{"formula": "NdRuGe", "sg": "Pnma", "xc": "ML-r2SCAN", "C44 [GPa]": 54.7}
{"formula": "BaSrHfGeO6", "sg": "Ama2", "case": "at 300 K", "xc": "ML-r2SCAN", "median relaxation time of heat-carrying phonons [ps]": 7.4}